Surrogate-model predictions

At the ML-hybrid DFT (HSE06) level, Ni on Hf's site next to Y on Hf's site in monoclinic HfO2 [P21/c] (remark: shallow levels aren't counted) shows a transition level above valence band (-3/-4) of 5.41 eV.